{"formula": "RbPtCu5AlAs2", "sg": "P3m1, #156", "xc": "ML-DFT-r2SCAN", "plasma frequency [eV]": 4.34}
{"formula": "Sr6MgGe2", "sg": "Immm, #71", "xc": "ML-DFT-r2SCAN", "plasma frequency [eV]": 1.54}
{"formula": "VO5Cu2", "sg": "I4/mmm, #139", "xc": "ML-DFT-r2SCAN", "plasma frequency [eV]": 1.47}
{"formula": "HoFe5P3", "sg": "Pnma, #62", "xc": "ML-DFT-r2SCAN", "plasma frequency [eV]": 1.67}
{"formula": "Pd5Cu2Al", "sg": "Pbam, #55", "xc": "ML-DFT-r2SCAN", "plasma frequency [eV]": 4.49}
{"formula": "Mn2Zn7Ge", "sg": "P312", "xc": "ML-DFT-r2SCAN", "plasma frequency [eV]": 3.95}
{"formula": "TaCo9Ge2", "sg": "Cm", "xc": "ML-DFT-r2SCAN", "plasma frequency [eV]": 2.85}
{"formula": "Sr6PdMg", "sg": "R-3, #148", "xc": "ML-DFT-r2SCAN", "plasma frequency [eV]": 2.20}
{"formula": "LaHgSn", "sg": "I41md", "xc": "ML-r2SCAN, from the Fermi surface", "mean plasma frequency [eV]": 2.09}
{"formula": "AuMnFe", "sg": "R-3m, #166", "xc": "ML-DFT-r2SCAN", "plasma frequency [eV]": 4.94}
{"formula": "ScCo4In", "sg": "P63mc, #186", "xc": "ML-DFT-r2SCAN", "plasma frequency [eV]": 3.44}
{"formula": "HfInSn", "sg": "P4/mmm, #123", "xc": "ML-DFT-r2SCAN", "plasma frequency [eV]": 5.18}
{"formula": "Ca2Th2C5", "sg": "Pbam, #55", "xc": "ML-DFT-r2SCAN", "plasma frequency [eV]": 1.80}
{"formula": "SrY2MnAs4", "sg": "Cmcm, #63", "xc": "ML-DFT-r2SCAN", "plasma frequency [eV]": 1.96}
{"formula": "Sc2NbCo9", "sg": "P4/mmm, #123", "xc": "ML-DFT-r2SCAN", "plasma frequency [eV]": 3.48}
{"formula": "YIr4Zn3", "sg": "R-3m", "xc": "ML-DFT-r2SCAN", "plasma frequency [eV]": 5.05}
{"formula": "LaMgAl", "sg": "Imma, #74", "xc": "ML-DFT-r2SCAN", "plasma frequency [eV]": 3.33}
{"formula": "Mn2Cr2Ni17W", "sg": "F-43m, #216", "xc": "ML-DFT-r2SCAN", "plasma frequency [eV]": 2.32}
{"formula": "Mg2ZnSn2", "sg": "Ibam, #72", "xc": "ML-DFT-r2SCAN", "plasma frequency [eV]": 5.16}
{"formula": "La7Sc12Ga9Ag8", "sg": "F-43m, #216", "xc": "ML-DFT-r2SCAN", "plasma frequency [eV]": 1.10}
{"formula": "Nb2PtMg", "sg": "P4/mmm, #123", "xc": "ML-DFT-r2SCAN", "plasma frequency [eV]": 5.56}
{"formula": "Sc2CrIn", "sg": "P4/mmm, #123", "xc": "ML-DFT-r2SCAN", "plasma frequency [eV]": 3.45}
{"formula": "In4AgSn3AsSe9", "sg": "P4mm, #99", "xc": "ML-r2SCAN+rVV10", "plasma frequency [eV]": 2.56}
{"formula": "Ti5CoPd4", "sg": "P4/mmm, #123", "xc": "ML-DFT-r2SCAN", "plasma frequency [eV]": 3.92}